About these data: all values are estimated by a machine-learned model of the named method and are neither calculated nor measured. Some random noise has been added.

The ML-estimated r2SCAN+rVV10 functional places the relaxed separation energy per unit area for the In(101)/BaF2(111) stack with aluminum impurities at 6.1e14 cm⁻² between the layers (remark: this method failed a lab check: a work of adhesion's change between two substrates) at 0.6 J m-2.
When interstitial vanadium held at a monovacancy with two Ga substituted in its first shell in elemental silicon is treated with ML-estimated DFT-HSE06, the attachment energy (one extra neutral interstitial joining a neutral cluster, positive if bound) is about 2.09 eV.
If you need the work of separation (relaxed, with the impurity staying on whichever surface gives the lower energy) for Ir(111) bonded to Nb2O5(110) with 1/2 ML of hydrogen in between (remark: this method failed a lab check: a work of adhesion's change between two substrates), ML-estimated r2SCAN+rVV10 gives 0.93 J m-2.
When a Sc–Fe defect pair (Sc_Si–Fe_i) in 4H-silicon carbide is treated with ML-estimated DFT-HSE06, the binding energy (positive if they attract) (between neutral defects) is about 2.52 eV.
